Estimated by a model fitted to DFT

- 4H-carborundum, Mg–vacancy pair moving on the Si sublattice, net charge -4: ML-predicted r²SCAN migration barrier 3.52 eV
- monoclinic hafnium dioxide, complex of a Cu interstitial defect and Li substituting for Hf: ML-predicted HSE (remark: shallow levels aren't counted) donor ionization energy (+/0) 4.84 eV